Machine-learning estimates, not calculations

According to surrogate r²SCAN+rVV10, an AgMg(110) coating on Sr-terminated SrHfO3(010) (remark: this method failed a lab check: a work of adhesion's change between two substrates) has a work of separation of 0.9 J/m². At the surrogate r²SCAN+rVV10 level, Pm-3m HoHg(100) on P42/mnm GeO2(100) (remark: this method failed a lab check: work of separation) shows a work of separation of 4.03 J/m².